Formula  Functional  Interface energy [J/m²]
ZrIr3 on Si(111), with segregated Y  ML-DFT (r2SCAN)  -0.69
AuSn/O-terminated diamond(110) interface  ML-DFT (r2SCAN)  1.57
Hf2Ni on Ge(110)  ML-DFT (r2SCAN)  -0.02
IrGa/c-BN(110) interface  ML-DFT (r2SCAN)  3.37
ErS/AlN(000-1) interface  ML-DFT (r2SCAN)  1.24
Pt3Si/Ga2AsP(110) interface  ML-DFT (r2SCAN)  0.33
VPt2/InGaP2(110) interface  ML-DFT (r2SCAN)  0.57
TiIr on InAs(110)  ML-DFT (r2SCAN)  0.66
Hf5Ga3/InAs(001) interface  ML-DFT (r2SCAN)  -0.21
Sr5Ge3/CdS(10-10) interface  ML-DFT (r2SCAN)  -1.75
NbGe2 on AlSb(110)  ML-DFT (r2SCAN)  1.16
MoIr/AlSb(001) interface  ML-DFT (r2SCAN)  0.75
Y3Si5/GaN(10-10) interface  ML-DFT (r2SCAN)  0.33
HfNi2Ga/InAs(110) interface  ML-DFT (r2SCAN)  0.53
Sc3Si5/AlGaN2(0001) interface  ML-DFT (r2SCAN)  -0.06
Hf/3C-SiC(110) interface  ML-DFT (r2SCAN)  0.55
ErSi/AlP(001) interface  ML-DFT (r2SCAN)  0.04
HfOs/SiGe(001) interface  ML-DFT (r2SCAN)  1.09
CuAl2/InP(110) interface  ML-DFT (r2SCAN)  0.72
W2B/BeTe(001) interface  ML-DFT (r2SCAN)  2.31
HfSn/InAlAs2(110) interface  ML-DFT (r2SCAN)  0.36
WRh3/AlAs(110) interface  ML-DFT (r2SCAN)  0.69
Ti3Rh5/CdZnTe2(001) interface  ML-DFT (r2SCAN)  0.98
WGe2/Ge(111) interface  ML-DFT (r2SCAN)  1.21
Y on AlGaN2(000-1)  ML-DFT (r2SCAN)  -2.04
Mg2Y/SiGe(001) interface  ML-DFT (r2SCAN)  -0.64
RuO2 on c-BN(001)  ML-DFT (r2SCAN)  -1.60
VCoSi on O-terminated diamond(111)  ML-DFT (r2SCAN)  -3.99
YPt2 on Si(110)  ML-DFT (r2SCAN)  -0.05
WIr on Ge(111)  ML-DFT (r2SCAN)  0.97
Sc3Si5/Ge(110) interface  ML-DFT (r2SCAN)  0.25
NbCr2/SiGe(001) interface  ML-DFT (r2SCAN)  0.55